Estimates, from a fitted model

Columns: ML-estimated band-gap energy [electron volts]; ML-estimated thermal conductivity [W/m·K]
NaSm(BaS3)2 = 2.38 0.84
HfTl2PbSe3.84Te0.16 = 0.96 0.413
ordered Mg0.2Cd0.8Se = 2.16 2.88
CsCd4Ga5Se12 = 2.28 1.03
BaLi2SiSe4 = 3.21 1.44
SrLi2GeTe4 = 1.16 1.09
Cs3.76Tl0.24HgSe4HO0.5 (P21/c) = 1.61 0.336
KIn2BiO5 = 2.88 2.12
Li6PS5Br = 3.71 1.51
CsIn2S3 (Cmcm) = 2.78 1.08
Cs2Mg0.15Cd2.85Te4 = 2.35 0.422
Ge0.2Sn0.8C = 1.85 39.9
EuMnAgS3 = 1.62 0.90
Cs1.84Rb0.16Ni3S4 = 1.32 1.50
Li5Sb0.4Bi0.6S3Br2 = 2.26 0.70
CuSn0.7In0.3S2 = 1.24 1.34
PtV0.85Ge0.15O3 = 1.27 4.72
Ca2PBrO4 = 6.46 2.13
Ca0.75Sr0.25ZnO2 = 4.16 2.71
CaEuSe2I = 1.76 1.36
CsI0.9Cl0.1 = 6.02 0.78
SmAl2Cl8 = 5.84 0.69
KSi5BO12 = 7.62 2.56
Tl0.92K0.08Se2 = 1.33 0.488